Approximate values from a learned model for possibly hypothetical materials

We ran ML-r2SCAN on amorphous SiO2/HfO2 with an oxide layer of 75% Tc and 25% Ce (remark: a learned potential made the glass; this method failed a lab check; the HfO2 is largely crystalline) and found that its threshold voltage shift ΔVth is -0.306 V. When the (001) Ge9Si surface (Imm2, No. 44) is calculated with ML-r2SCAN, the VBM depth below vacuum is 4.88 eV.